Estimated by a model fitted to DFT

We ran estimated r2SCAN+rVV10 on Rh(111) on CaTiO3(100) (orthorhombic perovskite structure) (remark: this method failed a lab check: a work of adhesion's change between two substrates) and found that its interface separation energy is 1.16 J/m2. When I4/mcm Mo2B(211) on Pnma Ni3B(001) is calculated with estimated r2SCAN+rVV10, the work of separation per unit area is 5.21 J/m2. When RuAl(111) (Pm-3m) covered by BaAg5(0001) (P6/mmm) is calculated with estimated r2SCAN+rVV10, the work of separation per unit area is 2.53 J/m2. We ran estimated r2SCAN+rVV10 on P-421c Pd4Se(001) on Pnma MoO3(100) (remark: this method failed a lab check: work of separation) and found that its work of separation per unit area is 1.04 J/m2. We ran estimated r2SCAN+rVV10 on Er2O2Se(0001) (P-3m1) covered by AuSn(10-10) (P63/mmc) (remark: this method failed a lab check: work of separation) and found that its work of separation per unit area is 0.6 J/m2. We ran estimated r2SCAN+rVV10 on YScO3(001) (Pnma) covered by Mo5Si3(110) (I4/mcm) (remark: this method failed a lab check: work of separation) and found that its work of separation per unit area is 1.8 J/m2. When P63/mmc Ta2AlC(0001) on R-3c IrF3(01-12) is calculated with estimated r2SCAN+rVV10 (remark: this method failed a lab check: work of separation), the work of separation per unit area is 3.38 J/m2. We ran estimated r2SCAN+rVV10 on CuSe2(101) (Pnnm) covered by NbN(10-10) (P-6m2) and found that its work of separation per unit area is 0.46 J/m2. When LaGaO3(100) (orthorhombic perovskite type) covered by Ce(001) is calculated with estimated r2SCAN+rVV10 (remark: this method failed a lab check: a work of adhesion's change between two substrates), the interface separation energy is 2.65 J/m2. When Ag(111) (Fm-3m) covered by BaPd(010) (Cmcm) is calculated with estimated r2SCAN+rVV10, the work of separation per unit area is 1.2 J/m2. We ran estimated r2SCAN+rVV10 on MgTiO3(10-14) (R-3) covered by NbO(110) (Pm-3m) (remark: this method failed a lab check: work of separation) and found that its work of separation per unit area is 1.63 J/m2. We ran estimated r2SCAN+rVV10 on P63/mmc Ti2AlN(0001) on P-3m1 Ba3MgNb2O9(0001) (remark: this method failed a lab check: work of separation) and found that its work of separation per unit area is 1.86 J/m2. When LaRh(001) (Cmcm) covered by HfIr3(111) (Pm-3m) is calculated with estimated r2SCAN+rVV10, the work of separation per unit area is 3.21 J/m2. When Al3Sc(111) on MoC(10−11) (tungsten carbide structure) is calculated with estimated r2SCAN+rVV10 (remark: this method has passed no lab check, and failed one on pairs that react), the interface separation energy is 3.35 J/m2. We ran estimated r2SCAN+rVV10 on TaBO4(110) (I41/amd) covered by Ti3SiC2(0001) (P63/mmc) (remark: this method failed a lab check: work of separation) and found that its work of separation per unit area is 3.59 J/m2. We ran estimated r2SCAN+rVV10 on Pnma YScO3(001) on Pnma LaInO3(100) and found that its work of separation per unit area is 2.75 J/m2.